Properties predicted by machine learning for known or invented materials (not simulated directly)

Y6C2PSe3 (C2/m) was studied in ML-r2SCAN, where its reflectance at 633 nm equals 31.4 %.
Be5Sn4Sb (P4/mmm) was studied in ML-r2SCAN, where its reflectance at 633 nm equals 68.3 %.
Within ML-r2SCAN, HfIrZn2 (Pmmn) is found to have a reflectance at 633 nm of 51.3 %.
Within ML-r2SCAN, CaHf$_{21}$AlB$_{28}$Mo$_7$Ir (P$\bar{3}$m1, No. 164) is found to have a reflectance at 633 nm of 50.1 %.
ZrTiAs2 (P63mc) was studied in ML-r2SCAN, where its reflectance at 633 nm equals 49.5 %.
Within ML-r2SCAN, ZnAg$_2$Cs$_3$F$_9$ (P4/mmm, No. 123) is found to have a reflectance at 633 nm of 24.7 %.
InMg$_2$Pd$_3$ (P2$_1$/m, No. 11) was studied in ML-r2SCAN, where its reflectance at 633 nm equals 71.1 %.
Within ML-r2SCAN, Co$_2$La$_6$Ge (Immm, No. 71) is found to have a reflectance at 633 nm of 57.4 %.
Ga$_4$Co$_3$Fe (P4/mmm, No. 123) was studied in ML-r2SCAN, where its reflectance at 633 nm equals 51.2 %.
Within ML-r2SCAN, CuPt$_4$Y$_2$P$_3$ (I$\bar{4}$c2, No. 120) is found to have a reflectance at 633 nm of 44.2 %.
Within ML-r2SCAN, Zn$_{16}$AlLa$_2$ (R3m, No. 160) is found to have a reflectance at 633 nm of 65.5 %.
CuPdMn$_{14}$ (Cmmm, No. 65) was studied in ML-r2SCAN, where its reflectance at 633 nm equals 48.7 %.
Within ML-r2SCAN, Pt$_6$Co$_6$Mo (P6/mmm, No. 191) is found to have a reflectance at 633 nm of 67.6 %.
Within ML-r2SCAN, Al8ZnGa5Pt2 (R-3m) is found to have a reflectance at 633 nm of 66.3 %.
La3Cr5In4SnB2 (I4/mcm) was studied in ML-r2SCAN, where its reflectance at 633 nm equals 51.5 %.
Ga$_4$RuCo$_2$ (I4/mmm, No. 139) was studied in ML-r2SCAN, where its reflectance at 633 nm equals 58.2 %.
Within ML-r2SCAN, In$_4$Mg$_7$Sr$_3$ (C2/m, No. 12) is found to have a reflectance at 633 nm of 64.1 %.
Within ML-r2SCAN, PbV$_3$B (Pm$\bar{3}$m, No. 221) is found to have a reflectance at 633 nm of 51.9 %.
La2ScAu2 (P4/mbm) was studied in ML-r2SCAN, where its reflectance at 633 nm equals 62.9 %.
Within ML-r2SCAN, Rh$_9$Sc$_2$Sr (R$\bar{3}$m, No. 166) is found to have a reflectance at 633 nm of 69.0 %.
Zn$_5$NiHf$_6$ (Immm, No. 71) was studied in ML-r2SCAN, where its reflectance at 633 nm equals 54.5 %.
Within ML-r2SCAN, Al$_5$V (R$\bar{3}$c, No. 167) is found to have a reflectance at 633 nm of 57.6 %.
SnTiCuIn (P4mm) was studied in ML-r2SCAN, where its reflectance at 633 nm equals 54.0 %.
Within ML-r2SCAN, Cu$_3$RhBa$_4$ (P4/mmm, No. 123) is found to have a reflectance at 633 nm of 45.4 %.
Ni$_2$TeSe (Pma2, No. 28) was studied in ML-r2SCAN, where its reflectance at 633 nm equals 64.4 %.
AlInAuTi (Pmmm, No. 47) was studied in ML-r2SCAN, where its reflectance at 633 nm equals 49.7 %.
Within ML-r2SCAN, Pd$_3$NiCuZn$_3$Ti (P$\bar{3}$m1, No. 164) is found to have a reflectance at 633 nm of 59.1 %.
Within ML-r2SCAN, Ru$_4$CrZr$_5$ (P4/mmm, No. 123) is found to have a reflectance at 633 nm of 54.5 %.
WNb$_6$Ta (Amm2, No. 38) was studied in ML-r2SCAN, where its reflectance at 633 nm equals 54.4 %.
Within ML-r2SCAN, Ra$_6$SbAs$_2$ (C2/m, No. 12) is found to have a reflectance at 633 nm of 25.1 %.
Within ML-r2SCAN, AuCuTe$_3$ (P3m1, No. 156) is found to have a reflectance at 633 nm of 74.4 %.
Within ML-r2SCAN, AlIn$_2$MgLa (I$\bar{4}$m2, No. 119) is found to have a reflectance at 633 nm of 56.8 %.